A fitted model's guesses for materials that may not exist (not first-principles results)

[ML-r2SCAN+U on a learned potential's paths] nickel(II) phosphate (#14), vacancy-mediated O self-diffusion, ion charge: 2, path: the easiest: migration barrier = 1.13 eV
[ML-HSE06 on a learned potential's paths] InPd (#58), diffusion of interstitial Pd, path: the easiest: migration barrier = 0.52 eV
[ML-r2SCAN on a learned potential's paths] gallium (#227), diffusion of interstitial Ga, path: the easiest: migration barrier = 0.07 eV
[ML-r2SCAN on a learned potential's paths] LiNbMoO6 (#60), vacancy-mediated O self-diffusion, ion charge: -2, path: the easiest: migration barrier = 0.84 eV
[ML-HSE06 on a learned potential's paths] YFeSiO5 (#15), vacancy-mediated Fe self-diffusion, ion charge: 2, path: the easiest: migration barrier = 1.55 eV
[ML-r2SCAN+U on a learned potential's paths] LiTaMo2O6 (#146), diffusion of interstitial O, ion charge: -2, path: the easiest: migration barrier = 0.96 eV
[ML-r2SCAN on a learned potential's paths] Nb4W3Rh (#47), diffusion of interstitial W, path: the easiest: migration barrier = 0.47 eV
[ML-r2SCAN on a learned potential's paths] Mn2CoB2 (#65), vacancy-mediated B self-diffusion, path: the easiest: migration barrier = 0.98 eV